Surrogate-model predictions for real and hypothetical materials (not simulated directly):

| formula | space group | theory | remark | result |
|---|---|---|---|---|
| Pd₄CuAs | C2/m | ML-DFT-r2SCAN | - | least unscreened plasma energy over polarisations 4.1 eV |
| Sr₁₂Ni₆Zn | Im3̄ | ML-DFT-r2SCAN | - | interband ε2 (0.75 eV) 37 |
| amorphous silicon boron magnesium aluminum oxide (B/(Si+B+Mg+Al) = 0.2, Al/(Si+B+Mg+Al) = 0.08, Mg/(Si+B+Mg+Al) = 0.07) | - | ML-r2SCAN+rVV10 | a learned potential made the glass | mean coordination of the cations 3.8 |
| Mg₃SrTi₄O₁₂ | R3 | ML-DFT-r2SCAN | - | cohesive energy 6.3 eV/atom |
| K₂Ag₄AsN₃ | P4̄m2 | ML-DFT-r2SCAN | - | reflectance (450 nm) 24 % |
| P63/mmc TaS2(0001) on Cmce Ba5Sb4(201), fit 2 | - | ML-r2SCAN+rVV10 | - | shortest distance across 2.8 Å |
| CaNiIn₅ | P4/mmm | ML-DFT-r2SCAN | - | unscreened plasma energy of free electrons 5.6 eV |
| Cs3YZrAgAs3S13 | Pm | ML-DFT-r2SCAN | - | r2SCAN gap without the coupling 1.7 eV |